Estimated by a model fitted to DFT

formula, theory, remark, ideal work of separation [J/m²]
R-3m Sr2NI(0001) on I4/mmm Pr2O2Te(101), ML-predicted r2SCAN+rVV10, -, 0.25
P-3m1 Ba3MgNb2O9(10-12) on P4/nmm BaHfN2(001), ML-predicted r2SCAN+rVV10, -, 0.67
Pd(001) on top of anti-anatase-type Mo2N(100), ML-predicted r2SCAN+rVV10, "this method has passed no lab check, and failed one on pairs that react", 3.72
Fm-3m PtIn2(110) on Pm-3m FeCo(110), ML-predicted r2SCAN+rVV10, -, 2.89